Estimated by a model fitted to DFT

ML-estimated HSE06 predicts that a complex of the Co interstitial and Si replacing S (Coᵢ–Si_{S}) in 2H-WS₂ has a complex binding energy (positive means attraction) for Si_{S}′′ + Coᵢ• → (Si_{S}–Coᵢ)′ of 1.36 eV. ML-estimated HSE06 gives Ga on Si's site next to Li on Si's site in beta-Si3N4 (space group P63/m) a complex binding energy (positive means attraction) for Ga_{Si}× + Li_{Si}• → (Ga_{Si}–Li_{Si})• of 0.69 eV. surrogate HSE06 predicts that a complex of Li replacing In and Cu replacing In (LiIn–CuIn) in bixbyite In₂O₃ has a complex binding energy (positive means attraction) for Cu_{In}• + Li_{In}• → (Cu_{In}–Li_{In})•• of 0.69 eV. surrogate HSE06 predicts that a complex of W replacing Zr and Ca replacing Zr (WZr–CaZr) in HfZrO₄ (space group Pc, no. 7) (an ordered alloy) has a complex binding energy (positive means attraction) for Ca_{Zr}′′ + W_{Zr}′ → (Ca_{Zr}–W_{Zr})′′′ of -0.2 eV. ML-predicted HSE06 predicts that a complex of Re replacing Hf and Ba replacing Hf (ReHf–BaHf) in monoclinic HfO₂ has a complex binding energy (positive means attraction) for Fermi energy at the conduction band edge of -0.75 eV. surrogate HSE06 gives Be on Si's site next to interstitial Cu in 4H-SiC (space group P63mc) a complex binding energy (positive means attraction) for Be_{Si}′ + Cuᵢ• → (Be_{Si}–Cuᵢ)× of 1.7 eV. estimated HSE06 gives a complex of Na replacing Ga and Li replacing Zn (NaGa–LiZn) in InGaZnO₄ (space group P2/m, no. 10) (an ordered alloy) a complex binding energy (positive means attraction) for Li_{Zn}• + Na_{Ga}× → (Li_{Zn}–Na_{Ga})• of 1.04 eV. ML-estimated HSE06 gives a complex of Nb replacing Zn and Mo replacing Zn (NbZn–MoZn) in zincite (ZnO) a complex binding energy (positive means attraction) for Mo_{Zn}• + Nb_{Zn}•• → (Mo_{Zn}–Nb_{Zn})••• of -0.57 eV. ML-HSE06 predicts that a complex of Y replacing Ga and B replacing Ga (YGa–BGa) in monoclinic Ga₂O₃ has a complex binding energy (positive means attraction) for B_{Ga}• + Y_{Ga}× → (B_{Ga}–Y_{Ga})• of 0.45 eV. estimated HSE06 gives a complex of the F interstitial and Mg replacing B (Fᵢ–Mg_{B}) in h-BN a complex binding energy (positive means attraction) for neutral pair from neutral constituents of 2.95 eV. ML-estimated HSE06 gives a complex of the Fe interstitial and a substitutional Sb impurity (Feᵢ–Sb_{Ge}) in diamond-cubic Ge a complex binding energy (positive means attraction) for Sb_{Ge}• + Feᵢ• → (Sb_{Ge}–Feᵢ)•• of -0.28 eV. estimated HSE06 predicts that interstitial Cl next to interstitial F in wurtzite GaN (space group P63mc) has a complex binding energy (positive means attraction) for Fermi energy at the conduction band edge of 0.31 eV. ML-HSE06 gives a complex of the vanadium interstitial and the Be interstitial in diamond cubic Si a complex binding energy (positive means attraction) for Beᵢ× + vanadiumᵢ× → (Beᵢ–vanadiumᵢ)× of 1.11 eV. surrogate HSE06 gives a complex of antisite O on the La sublattice and Fe replacing Al (OLa–FeAl) in rhombohedral perovskite LaAlO₃ a complex binding energy (positive means attraction) for Fe_{Al}× + O_{La}′ → (Fe_{Al}–O_{La})′ of 0.58 eV. ML-predicted HSE06 gives a complex of S replacing N and Ca replacing Si (SN–CaSi) in sinoite (Si₂N₂O) a complex binding energy (positive means attraction) for Ca_{Si}× + S_{N}• → (Ca_{Si}–S_{N})• of 1.38 eV. ML-HSE06 gives a complex of Si replacing O and In replacing Al (SiO–InAl) in α-Al₂O₃ a complex binding energy (positive means attraction) for In_{Al}× + Si_{O}•• → (In_{Al}–Si_{O})•• of 0.88 eV. ML-estimated HSE06 gives a complex of N replacing O and Al replacing Si (NO–AlSi) in α-quartz SiO₂ a complex binding energy (positive means attraction) for Al_{Si}• + N_{O}• → (Al_{Si}–N_{O})•• of 2.66 eV. estimated HSE06 predicts that a complex of Si replacing Se and Br replacing Se (SiSe–BrSe) in zinc-blende ZnSe has a complex binding energy (positive means attraction) for Br_{Se}• + Si_{Se}′′ → (Br_{Se}–Si_{Se})′ of 0.82 eV. ML-predicted HSE06 predicts that Cd on In's site next to Sr on In's site in zinc-blende InP (space group F-43m) has a complex binding energy (positive means attraction) for Fermi energy at the conduction band edge of -0.26 eV. ML-HSE06 gives a complex of the H interstitial and Fe replacing In (Hᵢ–Fe_{In}) in CuAu-I ordered InGaAs₂ (space group P4̄m2, no. 115) (an ordered alloy) a complex binding energy (positive means attraction) for Fermi energy at mid-gap of 0.74 eV. estimated HSE06 predicts that a complex of the Cu interstitial and Be replacing Zn (Cuᵢ–Be_{Zn}) in ZnTe (space group F4̄3m, no. 216) has a complex binding energy (positive means attraction) for Be_{Zn}× + Cuᵢ′ → (Be_{Zn}–Cuᵢ)′ of 0.24 eV. ML-HSE06 predicts that a complex of Mg replacing Sn and Be replacing Sn (MgSn–BeSn) in α-SnO has a complex binding energy (positive means attraction) for Be_{Sn}× + Mg_{Sn}′′ → (Be_{Sn}–Mg_{Sn})′′ of 0.23 eV. estimated HSE06 predicts that a complex of Zn replacing Si and As replacing Hf (ZnSi–AsHf) in hafnon (HfSiO₄) has a complex binding energy (positive means attraction) for neutral pair from neutral constituents of 3.73 eV. ML-HSE06 gives Mg on La's site next to interstitial N in hexagonal La2O3 (space group P-3m1) a complex binding energy (positive means attraction) for Mg_{La}′ + Nᵢ× → (Mg_{La}–Nᵢ)′ of 0.46 eV.